Surrogate-model predictions for real and hypothetical materials (not first-principles results)

Within ML-DFT (r2SCAN), the AlRe/a-HfO$_2$ interface (remark: a learned potential made the glass) is found to have an unrelaxed W$_{ad}$ of 2.38 J/m2.
Within ML-DFT (r2SCAN), Y$_2$GaAl$_3$ in Pmmm, orthorhombic is found to have a plasma frequency of 4.32 eV.
Within ML-r2SCAN and r2SCAN+rVV10, Ba$_3$SeS$_2$ in P$\bar{3}$m1, trigonal is found to have an electronic contribution to the dielectric constant of 4.55.
C$_{14}$H$_{26}$CoO$_{20}$S$_2$ in P$\bar{1}$, triclinic was studied in ML-r2SCAN+U+rVV10, where its effective mass of electrons equals 7.1 mₑ.
the Pd host with Sn solute at T = 750 K was studied in ML-DFT (r2SCAN), where its grain boundary segregation free energy equals -0.23 eV.
Within ML-r2SCAN+rVV10 with HSE06 band edges, a Te monovacancy in Ga$_2$Te$_5$ (digallium pentatelluride) in I4/m, tetragonal (Δμ at the growth limit of lowest defect ΔH$_f$) (remark: further charges may be stable) is found to have a defect formation energy E^f for a mid-gap Fermi level of 1.38 eV.
Within ML-hybrid DFT (HSE06), Be$_2$TeSe in Cmce, orthorhombic is found to have an estimated band gap of 2.92 eV.
Within ML-r2SCAN+rVV10 with HSE06 band edges, P42/mnm TaO2(100) on P-4m2 InGaP2(100) [zincblende (110)] (remark: this method failed a lab check) is found to have an n-type barrier height of 0.76 eV.
Sr vacancy hopping in SrNiF$_4$ in Cmc2$_1$, orthorhombic (ion charge: 2, path: the easiest) was studied in ML-r2SCAN+U on a learned potential's paths, where its migration barrier E$_m$ equals 1.63 eV.
V$_8$Cr$_{12}$As$_3$W in P2, monoclinic was studied in ML-DFT (r2SCAN), where its heat of formation equals -0.10 eV per atom.
CsY$_3$Tl$_6$Br$_{12}$Cl$_{11}$ in P$\bar{3}$m1, trigonal was studied in ML-hybrid DFT (HSE06), where its estimated band gap equals 0.00 eV.
the La/a-Al$_2$O$_3$ interface was studied in ML-DFT (r2SCAN) (remark: a learned potential made the glass; this method failed a lab check), where its effective workfunction Φ$_{eff}$ equals 3.46 eV.
The (001) surface plane of RbScSe$_4$ in P4/nbm, tetragonal was studied in ML-DFT (r2SCAN), where its VBM depth below vacuum equals 1.21 eV.
Bi and Gd on each other's sites in BiGdO3 in C2/c (charge: 0) was studied in ML-DFT (r2SCAN), where its antisite pair formation energy (nearby sites) equals 1.16 eV.
Within ML-DFT (r2SCAN), Rb$_3$Na$_3$Ta$_2$Te$_4$Se$_4$ in Pca2$_1$, orthorhombic (T = 300 K) is found to have a lattice thermal conductivity κ$_{pure}$ of isotopically pure material of 0.252 W/(m·K).
amorphous Nb$_{12.3}$Al$_{11.3}$Ti$_{9.6}$O$_{66.8}$ was studied in ML-r2SCAN+rVV10 (remark: a learned potential made the glass), where its material density equals 4.02 g/cc.